{"formula": "Sr8GeMg2", "sg": "C2/m", "xc": "ML-r2SCAN+rVV10", "states at the Fermi level [per eV per atom]": 0.73}
{"formula": "CaLa2Rh", "sg": "R-3m", "xc": "ML-DFT-r2SCAN", "reflectance (550 nm) [%]": 44.8}
{"formula": "(110) Ca2InGa surface", "sg": "Fm-3m", "xc": "ML-DFT-r2SCAN", "tensile surface stress averaged over directions [N/m]": 0.65}
{"formula": "Y3Mg3Cu11Ge22", "sg": "Fmm2", "xc": "ML-DFT-r2SCAN", "permittivity at 633 nm (ε2)": 26.9}
{"formula": "C5HF4I", "sg": "Pnma", "xc": "ML-r2SCAN with spin–orbit coupling", "valence spin splitting [meV]": 0.00}
{"formula": "Ta3V8Pt", "sg": "R3m", "xc": "ML-DFT-r2SCAN", "hydrostatic bulk modulus [GPa]": 222}
{"formula": "CsRbAuBr", "sg": "R3m", "xc": "ML-r2SCAN+rVV10 and r2SCAN", "strongest infrared line [cm-1]": 98}
{"formula": "Rb2Ag2ThSe4", "sg": "C2/m", "xc": "ML-DFT-r2SCAN", "net magnetic moment [μB/atom]": 0.000}